Surrogate-model predictions

Q: What does surrogate r2SCAN+rVV10 give for P63/mmc Pm(0001) on I4/mmm ZrH2(101)?
A: The work of separation is 1.99 J/m².

Q: What does surrogate r2SCAN+rVV10 give for YAlO3 (110) covered by CoSn (0001) (remark: this method failed a lab check: work of separation)?
A: The work of separation is 1.19 J/m².

Q: What does surrogate r2SCAN+rVV10 give for Ca (100) covered by Sc5Ge3 (10-10)?
A: The work of separation is 1.63 J/m².

Task: estimate the surrogate r2SCAN+rVV10 result for Zn2SnO4 (001) [spinel (100)] covered by Ni3Se2 (01-12) (remark: this method failed a lab check: work of separation).
Answer: work of separation 0.7 J/m²